Approximate values: calculated results with some random noise added.

For a bilayer with ZrSe2 on top of MoxW1−xTe2 (x = 0.25) (remark: unreliable, as it has next to no gap; this method failed a lab check: barrier for holes), we find the approximate r2SCAN+rVV10 with HSE06 band edges hole barrier from the lower sheet into the upper to be 1.09 eV.
With exchange and correlation described by approximate r2SCAN+rVV10 with HSE06 band edges, the hole barrier from the lower sheet into the upper for a bilayer with HfS2 on top of TiNBr (remark: this method failed a lab check: barrier for holes) is about 0.30 eV.
[approximate r2SCAN+rVV10 with HSE06 band edges] The hole barrier from the lower sheet into the upper for a bilayer with BiTeBr on top of In2Se3-down (remark: this method failed a lab check: barrier for holes) is about 1.4 eV.
Going by approximate r2SCAN+rVV10 with HSE06 band edges, the hole barrier from the lower sheet into the upper for ZrSe2 on WTeS (remark: this method failed a lab check: barrier for holes) should be about 0.65 eV.
Evaluating the hole barrier from the lower sheet into the upper for a bilayer with MoxW1−xSe2 (x = 0.25) on top of WSSe (remark: this method failed a lab check: barrier for holes) with approximate r2SCAN+rVV10 with HSE06 band edges gives about -0.25 eV.
In the case of a bilayer with MoxW1−xTe2 (x = 0.75) on top of WTeSe (remark: this method failed a lab check: barrier for holes), the hole barrier from the lower sheet into the upper from approximate r2SCAN+rVV10 with HSE06 band edges is about 0.25 eV.
Going by approximate r2SCAN+rVV10 with HSE06 band edges, the hole barrier from the lower sheet into the upper for SrFI on MgI2 (remark: this method failed a lab check: barrier for holes) should be about 0.10 eV.
Turning to a bilayer with MoxW1−xTe2 (x = 0.75) on top of HfSe2 (remark: this method failed a lab check: barrier for holes), the approximate r2SCAN+rVV10 with HSE06 band edges hole barrier from the lower sheet into the upper amounts to about 0.00 eV.
This section concerns a bilayer with CH on top of GaGeTe (remark: this method failed a lab check: barrier for holes), whose hole barrier from the lower sheet into the upper in approximate r2SCAN+rVV10 with HSE06 band edges is about 0.01 eV.
Property: hole barrier from the lower sheet into the upper; system: a bilayer with WSSe on top of PtTeS (remark: unreliable, as it has next to no gap; this method failed a lab check: barrier for holes); approximate r2SCAN+rVV10 with HSE06 band edges value: -0.91 eV.
System: a bilayer with MoSeS on top of MoTeSe (remark: this method failed a lab check: barrier for holes); functional: approximate r2SCAN+rVV10 with HSE06 band edges; hole barrier from the lower sheet into the upper: 0.2 eV.
Question: For a bilayer with MoTeSe on top of HfS2 (remark: this method failed a lab check: barrier for holes), what is the hole barrier from the lower sheet into the upper in approximate r2SCAN+rVV10 with HSE06 band edges? Answer: -1.26 eV.
